README: all listed values are machine-learned estimates of what the stated method would give and should not be cited as calculations or measurements. Some random noise has been added.

[ML-r2SCAN] The segregation energy for substitutional Al at the interface that Si(001) forms with Ni2In3 (remark: an idealized interface) is -0.9 eV.
Within the ML-r2SCAN approximation, the solute segregation energy (energy with the dopant at its preferred interface site less that with it in the semiconductor) for one Bi atom in place of a host Si atom in the interfacial region of CuZn/Si(111) (remark: an idealized interface) takes the value -1.31 eV.
Density functional theory with ML-r2SCAN puts the energy of segregation (dopant at the optimal interface site minus dopant in the semiconductor) for C on the Ge sublattice at the CaSi (CrB type)/Ge(001) interface (remark: an idealized interface) at -0.72 eV.
Our ML-r2SCAN estimate of the segregation energy for the LaGe/Ge(110) interface with the O interstitial (remark: an idealized interface) is -3.5 eV.
